Machine-learned estimates follow: all values approximate what the named method would give, and none is a calculation or measurement. Some random noise has been added.

Based on estimated HSE06, the binding energy (positive if they attract) (between neutral defects) for a phosphorus–antimony defect pair (P$_{\mathrm{Cd}}$–Sb$_{\mathrm{Te}}$) in cadmium telluride CdTe is estimated at about 1.6 eV.
With estimated r2SCAN, the segregation energy (energy change on moving the dopant from inside the semiconductor to its most stable interface site) for phosphorus at a site normally held by Ge sitting between the NbGe₂ film and the Ge (110) surface (remark: an idealized interface) is -1.5 eV.
The estimated HSE06 data give the binding energy (drop in energy from two distant neutral defects to one neutral pair) for the nearest-neighbour pair of one molybdenum atom adsorbed on the sheet and substitutional aluminum on the Mo site in single-layer MoSe₂ as 2.30 eV.
Estimated HSE06 trap binding energy (last interstitial only, all species neutral, positive if trapped) for the defect in diamond cubic Si (Fd-3m) made by adding interstitial cobalt to the dopant-decorated vacancy Be2V: 2.43 eV.
In the estimated HSE06 description of Mg on Si's site next to interstitial O in diamond cubic Si (Fd-3m), the binding energy (positive if they attract) (between neutral defects) is 1.0 eV.
What does estimated HSE06 give for the binding energy (positive if they attract) (between neutral defects) of a nearest-neighbor V_Sb–Hf_Ga pair in zinc-blende GaSb? about 2.0 eV.
Q: What is the estimated r2SCAN+rVV10 relaxed interfacial work of separation for Ag (111) on Fe2P-structured Pd₂Si (101̄1) with 0.17 ML of zirconium where the two meet (remark: this method has passed no lab check, and failed one on pairs that react)? A: 2.35 J m⁻².
